Nd2Se6O21 in P-1 was studied in ML-r2SCAN with spin–orbit coupling (remark: 4f levels left out), where its E_g (r2SCAN+SOC) equals 3.86 eV.

ytterbium digermanide in P3̄m1, No. 164 was studied in ML-r2SCAN, where its K/μ equals 1.77.